| formula | symmetry | functional | electron effective mass for density of states calculations [m_0] |
|---|---|---|---|
| AlSi4Ge7 | P21/c | ML-r²SCAN | 0.81 |
| Zn11LaO20 | P-1, triclinic | ML-r2SCAN+U | 7.8 |
| Ca2O2H2ICl | P3m1, trigonal | ML-r²SCAN | 0.43 |
| NH4PbBr3 | R3, rhombohedral | ML-r²SCAN | 0.94 |